## tetragonal Cd2OSnZn (P4/mmm)
ML-r²SCAN results
elastic constant C13: 52 GPa

## monoclinic BaMnS5Sc2 (P21/m)
ML-r²SCAN+rVV10 results
elastic constant C13: 42 GPa

## Pd5SnGe (P4/mmm)
ML-r²SCAN results
elastic constant C13: 129 GPa

## tetragonal AlLaMnN (P4/nmm)
ML-r²SCAN results
elastic constant C13: 57 GPa

## triclinic Ba2O24Ti11 (P1)
ML-r²SCAN results
elastic constant C13: 94 GPa

## monoclinic CaPd4Si3 (C2/c)
ML-r²SCAN results
elastic constant C13: 104 GPa

## Fe9CoAl4 (R-3m)
ML-r²SCAN results
elastic constant C13: 66 GPa

## tetragonal GeHfV5 (P4/mmm)
ML-r²SCAN results
elastic constant C13: 82 GPa

## rhombohedral Bi16InLa2 (R3m)
ML-r²SCAN results
elastic constant C13: 29 GPa

## triclinic CuGa2SeTe3 (P1)
ML-r²SCAN results
elastic constant C13: 27 GPa

## monoclinic Al4AuGaSeTe11 (P21/m)
ML-r²SCAN+rVV10 and r²SCAN results
elastic constant C13: 14 GPa

## rhombohedral F6InK (R-3)
ML-r²SCAN results
elastic constant C13: 10 GPa

## tetragonal AgPt2SbZr2 (I-42d)
ML-r²SCAN results
elastic constant C13: 117 GPa

## rhombohedral Rh2Te3 (R-3)
ML-r²SCAN+rVV10 results
elastic constant C13: 60 GPa

## HfNi9Pd2 (P4/mmm)
ML-r²SCAN results
elastic constant C13: 162 GPa

## Zr4Rh3Au (I4/mmm)
ML-r²SCAN results
elastic constant C13: 145 GPa

## tetragonal AsGe2O12SbSc2 (P42nm)
ML-r²SCAN+U and HSE06 results
elastic constant C13: 145 GPa

## Ba3Al11 (Immm)
ML-r²SCAN results
elastic constant C13: 28 GPa

## trigonal AgCoF6In (P312)
ML-r²SCAN+U and HSE06 results
elastic constant C13: 38 GPa

## hexagonal Al3In2La3Rh (P-62m)
ML-r²SCAN results
elastic constant C13: 52 GPa

## orthorhombic AuPo3SrY (Fmmm)
ML-r²SCAN results
elastic constant C13: 24 GPa

## SrW2Sc4 (I4/mmm)
ML-r²SCAN results
elastic constant C13: 37 GPa

## orthorhombic PbS4Sb2 (Pnma)
ML-r²SCAN results
elastic constant C13: 20 GPa

## tetragonal O6RhSr2Ta (I4/m)
ML-r²SCAN results
elastic constant C13: 121 GPa

## orthorhombic Ba3Si2Sr (Ibam)
ML-r²SCAN results
elastic constant C13: 14 GPa

## monoclinic Bi4Ga2Se (P21/m)
ML-r²SCAN results
elastic constant C13: 18 GPa

## tetragonal IrMnO2 (P4/mmm)
ML-r²SCAN results
elastic constant C13: 138 GPa

## BiY3V4O16 (C222)
ML-r²SCAN results
elastic constant C13: 93 GPa

## orthorhombic potassium cadmium trichloride (Pnma)
ML-r²SCAN+rVV10 results
elastic constant C13: 19 GPa

## tetragonal La2Ru2SiSn (P4mm)
ML-r²SCAN results
elastic constant C13: 39 GPa

## tetragonal GePdScZn (I-4m2)
ML-r²SCAN results
elastic constant C13: 92 GPa

## hexagonal AcCl3O12 (P63/m)
ML-r²SCAN results
elastic constant C13: 17 GPa